K0.5Ag0.5NbO3/LaScO3 on NdScO3(001) was studied in an ML model of a dielectric-dependent hybrid+SOC (remark: this method failed a lab check), where its valence band offset ΔEv (positive if lower in LaScO3) equals 0.43 eV.

Within an ML model of a dielectric-dependent hybrid+SOC, the junction between NaSb0.75Nb0.25O3 and YScO3 (substrate: LaAl0.25Sc0.75O3(001)) (remark: this method failed a lab check) is found to have a valence band offset ΔEv (positive if lower in YScO3) of -0.49 eV.

BaSnO3/BaHf0.25Ti0.75O3 on LaAl0.25Sc0.75O3(001) was studied in an ML model of a dielectric-dependent hybrid+SOC (remark: this method failed a lab check), where its valence band offset ΔEv (positive if lower in BaHf0.25Ti0.75O3) equals -0.60 eV.

Within an ML model of a dielectric-dependent hybrid+SOC, LaAl0.75Sc0.25O3/K0.5Na0.5TaO3 on SrTiO3(001) (remark: this method failed a lab check) is found to have a valence band offset ΔEv (positive if lower in K0.5Na0.5TaO3) of 0.18 eV.

β-Al1.25In0.25Ga0.5O3/β-Al0.75In0.25GaO3 on β-Al0.5In0.25Ga1.25O3(−201) was studied in an ML model of a dielectric-dependent hybrid+SOC (remark: this method failed a lab check), where its valence band offset ΔEv (positive if lower in β-Al0.75In0.25GaO3) equals -0.17 eV.

the junction between β-Ga0.5Al1.5O3 and β-Ga1.25Al0.75O3 (substrate: β-Ga2O3(010)) was studied in an ML model of a dielectric-dependent hybrid+SOC (remark: this method failed a lab check), where its valence band offset ΔEv (positive if lower in β-Al0.75Ga1.25O3) equals -0.15 eV.

NaSbO3/CaHfO3 on CaZr0.5Ge0.5O3(001) was studied in an ML model of a dielectric-dependent hybrid+SOC (remark: this method failed a lab check), where its valence band offset ΔEv (positive if lower in CaHfO3) equals -0.67 eV.

Within an ML model of a dielectric-dependent hybrid+SOC, the junction between β-Al0.5In0.25Ga1.25O3 and β-Ga0.5Al1.5O3 (substrate: β-Al1.25In0.5Ga0.25O3(001)) (remark: this method failed a lab check) is found to have a valence band offset ΔEv (positive if lower in β-Al1.5Ga0.5O3) of 0.35 eV.

the junction between AgNbO3 and KTaO3 (substrate: CaZrO3(001)) was studied in an ML model of a dielectric-dependent hybrid+SOC (remark: this method failed a lab check), where its valence band offset ΔEv (positive if lower in KTaO3) equals 0.85 eV.

the junction between LaGaO3 and PbGe0.75Zr0.25O3 (substrate: KNbO3(001)) was studied in an ML model of a dielectric-dependent hybrid+SOC (remark: this method failed a lab check), where its valence band offset ΔEv (positive if lower in PbZr0.25Ge0.75O3) equals -0.84 eV.

the junction between β-Al1.25In0.25Ga0.5O3 and β-Ga0.75Al1.25O3 (substrate: β-Al0.75In0.5Ga0.75O3(010)) was studied in an ML model of a dielectric-dependent hybrid+SOC (remark: this method failed a lab check), where its valence band offset ΔEv (positive if lower in β-Al1.25Ga0.75O3) equals -0.08 eV.

Within an ML model of a dielectric-dependent hybrid+SOC, the junction between β-In0.25Al0.75GaO3 and β-Al1.25In0.25Ga0.5O3 (substrate: β-Al0.75In0.5Ga0.75O3(001)) (remark: this method failed a lab check) is found to have a valence band offset ΔEv (positive if lower in β-Al1.25In0.25Ga0.5O3) of 0.21 eV.

Within an ML model of a dielectric-dependent hybrid+SOC, the junction between Pb0.5Sr0.5HfO3 and NaSbO3 (substrate: BaZr0.25Ge0.75O3(001)) (remark: this method failed a lab check) is found to have a valence band offset ΔEv (positive if lower in NaSbO3) of 1.52 eV.

Within an ML model of a dielectric-dependent hybrid+SOC, the junction between LaIn0.25Al0.75O3 and NaSbO3 (substrate: KNbO3(001)) (remark: this method failed a lab check) is found to have a valence band offset ΔEv (positive if lower in NaSbO3) of 0.52 eV.

Within an ML model of a dielectric-dependent hybrid+SOC, the junction between KNb0.5Ta0.5O3 and Sr0.5Ca0.5Sn0.25Ti0.75O3 (substrate: SrTiO3(001)) (remark: this method failed a lab check) is found to have a valence band offset ΔEv (positive if lower in Sr0.5Ca0.5Sn0.25Ti0.75O3) of -0.04 eV.

the junction between Pb0.5Ba0.5HfO3 and La0.5Y0.5Sc0.5Lu0.5O3 (substrate: PbZr0.5Hf0.5O3(001)) was studied in an ML model of a dielectric-dependent hybrid+SOC (remark: this method failed a lab check), where its valence band offset ΔEv (positive if lower in La0.5Y0.5Sc0.5Lu0.5O3) equals 0.11 eV.

β-Al0.25Ga1.75O3/β-Al0.5In0.5GaO3 on β-Al0.75Ga1.25O3(−201) was studied in an ML model of a dielectric-dependent hybrid+SOC (remark: this method failed a lab check), where its valence band offset ΔEv (positive if lower in β-Al0.5In0.5GaO3) equals -0.48 eV.

the junction between NaTaO3 and CaHfO3 (substrate: LaGaO3(001)) was studied in an ML model of a dielectric-dependent hybrid+SOC (remark: this method failed a lab check), where its valence band offset ΔEv (positive if lower in CaHfO3) equals -0.01 eV.

the junction between β-In0.25Al0.75GaO3 and β-Ga1.25Al0.75O3 (substrate: β-Al1.5Ga0.5O3(001)) was studied in an ML model of a dielectric-dependent hybrid+SOC (remark: this method failed a lab check), where its valence band offset ΔEv (positive if lower in β-Al0.75Ga1.25O3) equals 0.10 eV.

Within an ML model of a dielectric-dependent hybrid+SOC, the junction between LaScO3 and Pb0.5Sr0.5HfO3 (substrate: LaLuO3(001)) (remark: this method failed a lab check) is found to have a valence band offset ΔEv (positive if lower in Sr0.5Pb0.5HfO3) of -0.61 eV.

the junction between BaTi0.75Sn0.25O3 and Pb0.5Ba0.5HfO3 (substrate: BaSn0.25Ti0.75O3(001)) was studied in an ML model of a dielectric-dependent hybrid+SOC (remark: this method failed a lab check), where its valence band offset ΔEv (positive if lower in Ba0.5Pb0.5HfO3) equals -0.56 eV.

Within an ML model of a dielectric-dependent hybrid+SOC, K0.5Ag0.5TaO3/Sr0.5Pb0.5ZrO3 on SrTiO3(001) (remark: this method failed a lab check) is found to have a valence band offset ΔEv (positive if lower in Sr0.5Pb0.5ZrO3) of -0.83 eV.

Within an ML model of a dielectric-dependent hybrid+SOC, the junction between β-Ga0.75Al1.25O3 and β-Ga0.5Al1.5O3 (substrate: β-Ga2O3(−201)) (remark: this method failed a lab check) is found to have a valence band offset ΔEv (positive if lower in β-Al1.5Ga0.5O3) of 0.08 eV.

Within an ML model of a dielectric-dependent hybrid+SOC, the junction between KNb0.5Ta0.5O3 and Sr0.5Ba0.5HfO3 (substrate: SrTiO3(001)) (remark: this method failed a lab check) is found to have a valence band offset ΔEv (positive if lower in Ba0.5Sr0.5HfO3) of 0.11 eV.